Estimates, from a fitted model

# ML-estimated tensile modulus [gigapascals]; ML-estimated volume per atom [Å³ per atom]; ML-estimated heat of formation [eV/atom]; ML-estimated thermal conductivity [W/(m K)]; ML-estimated Debye temperature [K]
Zr5.9K0.1CoBi2 144 22 -0.48 11 273
VIrMn 254 13.6 -0.35 11 365
Fe2H3C2SN3O5 37.3 12.5 -0.72 2.3 328
V0.26Ta0.74 (Im-3m, #229) 157 17.1 -0.02 37 257
Ba4ZnRe2O12 117 13.9 -2.5 1.7 305
C3Cr2Y2 188 13.3 -0.43 9 460
Eu3Se2 58 31 -1.9 1.7 192
Zr2V2C3N 403 11.0 -1.0 17 733
P5GeB2 140 15.7 -0.27 14 508
CuCdTiS3 72 18.6 -1.0 1.0 275
FeSb (P63/mmc) 143 17.7 -0.08 7.3 316
Cr2MgO 179 11.9 -1.2 9 501
Hf0.2Mn0.8 195 13.9 -0.17 6.0 373
Al7HfZr4 188 18.4 -0.56 18 429
SmReB4 407 10.6 -0.61 16 605
Ti7ZnCu3O18 173 11.1 -2.7 2.6 548